Predictions of a model fitted to DFT (not calculations).

A germanium-on-phosphorus substitution (GeP) in CdInPSe in R3m was studied in ML-HSE (remark: further charges may be stable), where its (-/0) acceptor level above the valence band equals 0.46 eV.
A magnesium-on-gallium substitution (MgGa) in Ag2InGaSe4 in I-42d was studied in ML-DD-RSH-CAM (remark: further charges may be stable), where its (-/0) acceptor level above the valence band equals 0.08 eV.
Within ML-DD-RSH-CAM, a carbon-on-oxygen substitution (CO) in Ge(SeO3)2 in P21/c (remark: further charges may be stable) is found to have a (-/0) acceptor level above the valence band of 4.99 eV.
Within ML-r2SCAN with HSE06 band edges, a sodium vacancy (Vac_{Na}) in Na2VO3F in R-3 (remark: further charges may be stable) is found to have a (-/0) acceptor level above the valence band of 1.49 eV.
Within ML-r2SCAN with HSE06 band edges, a scandium-on-lead substitution (ScPb) in PbSbO2I in Cmcm (remark: further charges may be stable) is found to have a (-/0) acceptor level above the valence band of 2.61 eV.
Na on Si's site in Na2MgSi5O12 in P2/c was studied in ML-DD-RSH-CAM (remark: further charges may be stable), where its (-/0) acceptor level above the valence band equals 3.51 eV.
Within ML-r2SCAN+rVV10 with HSE06 band edges, an arsenic-on-tellurium substitution (As_{Te}) in copper vanadium telluride in P-43m (remark: further charges may be stable) is found to have a (-/0) acceptor level above the valence band of 0.05 eV.
Within ML-HSE, hydrogen in an interstitial position (H_{i}) in Sr2ZnPdO5 in Cmc21 (remark: further charges may be stable) is found to have a (-/0) acceptor level above the valence band of 1.82 eV.
A selenium vacancy (VSe) in BaMgSn2Se6 in P1 was studied in ML-DD-RSH-CAM (remark: further charges may be stable), where its (-/0) acceptor level above the valence band equals 2.37 eV.
Within ML-HSE, a vanadium-on-tungsten substitution in Ba3MgW2O9 in C2 (remark: further charges may be stable) is found to have a (-/0) acceptor level above the valence band of 0.66 eV.
Within ML-r2SCAN with HSE06 band edges, a tin-on-bismuth substitution (SnBi) in TbBi2O4Br in P4/mmm (remark: further charges may be stable; 4f levels left out) is found to have a (-/0) acceptor level above the valence band of 1.61 eV.
An antimony-on-germanium substitution (SbGe) in RuGe in P213 was studied in ML-r2SCAN with HSE06 band edges (remark: further charges may be stable), where its (-/0) acceptor level above the valence band equals 0.57 eV.
Within ML-DD-RSH-CAM, antisite magnesium on the sodium sublattice (MgNa) in RbK2NaMg6Sn2O12 in Cmcm (remark: further charges may be stable) is found to have a (-/0) acceptor level above the valence band of 6.49 eV.
A lithium vacancy (VLi) in LiHoSe2 in R-3m was studied in ML-r2SCAN+rVV10 with HSE06 band edges (remark: further charges may be stable; 4f levels left out), where its (-/0) acceptor level above the valence band equals 0.09 eV.
A tantalum interstitial (Ta_{i}) in yttrium tantalate in C2/c was studied in ML-r2SCAN with HSE06 band edges (remark: further charges may be stable), where its (-/0) acceptor level above the valence band equals 4.69 eV.
Within ML-HSE, a boron vacancy (VB) in Ac4Ga3B3Br6N8 in P212121 (remark: further charges may be stable) is found to have a (-/0) acceptor level above the valence band of 2.26 eV.
Ni on Sr's site in SrSeO3 in P21/m was studied in ML-r2SCAN with HSE06 band edges (remark: further charges may be stable), where its (-/0) acceptor level above the valence band equals 3.79 eV.
Within ML-r2SCAN+rVV10 with HSE06 band edges, an aluminum-on-germanium substitution (AlGe) in germanium diselenide in P21/c (remark: further charges may be stable) is found to have a (-/0) acceptor level above the valence band of 0.64 eV.
Within ML-HSE, a sulfur-on-silicon substitution (SSi) in Zn2SnSiAs4 in I-4 (remark: further charges may be stable) is found to have a (-/0) acceptor level above the valence band of 1.33 eV.
Nb on Hf's site in CaBi2HfO6 in R3 was studied in ML-r2SCAN with HSE06 band edges (remark: further charges may be stable), where its (-/0) acceptor level above the valence band equals 3.24 eV.
Within ML-DD-RSH-CAM, antisite sulfur on the gallium sublattice (SGa) in YMg2CrGa2S8 in R-3m (remark: further charges may be stable) is found to have a (-/0) acceptor level above the valence band of 1.30 eV.
An oxygen-on-arsenic substitution (OAs) in Sr2Zn2As3 in C2/m was studied in ML-HSE (remark: further charges may be stable), where its (-/0) acceptor level above the valence band equals 0.30 eV.
A chromium-on-yttrium substitution (CrY) in Y4C3 in I-43d was studied in ML-DD-RSH-CAM (remark: further charges may be stable), where its (-/0) acceptor level above the valence band equals 0.42 eV.
Within ML-HSE, a niobium vacancy (VNb) in Sc7Nb3O18 in P1 (remark: further charges may be stable) is found to have a (-/0) acceptor level above the valence band of 1.72 eV.
Within ML-HSE, an iron-on-tantalum substitution (FeTa) in sulvanite-type copper tantalum telluride (remark: further charges may be stable) is found to have a (-/0) acceptor level above the valence band of 0.45 eV.
An oxygen vacancy (VO) in yttrium niobate in P2/c was studied in ML-HSE (remark: further charges may be stable), where its (-/0) acceptor level above the valence band equals 4.47 eV.
A sodium vacancy (VNa) in sodium hydrogen fluoride in I4/mcm was studied in ML-r2SCAN with HSE06 band edges (remark: further charges may be stable), where its (-/0) acceptor level above the valence band equals 2.67 eV.
Within ML-DD-RSH-CAM, interstitial O in Sr3(AsO4)2 in R-3m (remark: further charges may be stable) is found to have a (-/0) acceptor level above the valence band of 4.67 eV.
A magnesium-on-gallium substitution (MgGa) in GaAlF6 in R-3 was studied in ML-HSE (remark: further charges may be stable), where its (-/0) acceptor level above the valence band equals 1.53 eV.
A nitrogen-on-tellurium substitution (NTe) in KLiNpTe3 in P21/m was studied in ML-r2SCAN+rVV10 with HSE06 band edges (remark: further charges may be stable), where its (-/0) acceptor level above the valence band equals 0.44 eV.
Within ML-r2SCAN+rVV10 with HSE06 band edges, Li on Mg's site in MgZnSe2 in R3m (remark: further charges may be stable) is found to have a (-/0) acceptor level above the valence band of 0.58 eV.